Machine-learning estimates, not calculations

Q: What does ML-r2SCAN+rVV10 give for La(111) on Ni2B(101) (CuAl2 structure) (remark: this method has passed no lab check, and failed one on pairs that react)?
A: The interface separation energy is 3.6 J/m².

Q: What does ML-r2SCAN+rVV10 give for Pmn2_1 WTe2(001) grown on I4/mmm Th2N2Te(101) (remark: this method failed a lab check: work of separation)?
A: The work of separation per unit area is 0.6 J/m².